Cr(110) bonded to MgF₂(110) by ML-r²SCAN+rVV10 with HSE06 band edges => electron barrier 2.76 eV
Zr₅Ga(010) surface (space group Cmmm) by ML-r2SCAN => work function 3.89 eV
ZrAs2O7 (space group Pa-3), (100) surface by an ML model of the study of adsorption in HSE06 (starting from r²SCAN's structures) => adsorption energy of OH by HSE06 2.03 eV
glassy Al₁₈.₉Si₁₇La₂.₇O₅₁.₆N₉.₈ by ML-r2SCAN (remark: a learned potential made the glass) => formation energy -2.74 eV/atom
glassy scandium-tellurium-sulfur (31 at.% Sc, 54 at.% Te and 15 at.% S) by ML-r²SCAN+rVV10 (remark: a learned potential made the glass) => density 4.73 g/cm³
Ge₀.₃₁₂₅Si₀.₆₈₇₅/In₀.₃₁₂₅Ga₀.₆₈₇₅P₀.₈₇₅Sb₀.₁₂₅ interface, (110) orientation, at the in-plane lattice constant of Si by ML-HSE06 + SOC (remark: this method failed a lab check) => hole barrier from the first layer into the second -0.12 eV
monolayer ZrS2 on TiTe2 by ML-r²SCAN+rVV10 => unrelaxed work of separation 0.26 J/m²
MgAlCaS₄ (space group I-4) by ML-r2SCAN => electronic permittivity by r2SCAN 4.72
GaLiAl (space group P-62m) by ML-r2SCAN => resistivity at 300 K 14.7 μΩ cm
glassy Al₂₇.₂In₉.₅Ti₂.₈O₆₀.₆ by ML-r2SCAN (remark: a learned potential made the glass) => predicted gap with tail states 3.33 eV
CuZn₇In₁₆O₃₂(211) surface (space group P-43m), from the bulk band edges by ML-HSE06 => ionization potential 7.04 eV
AgGaTeS (space group Cc) by ML-r2SCAN => hole mass 0.56 m_e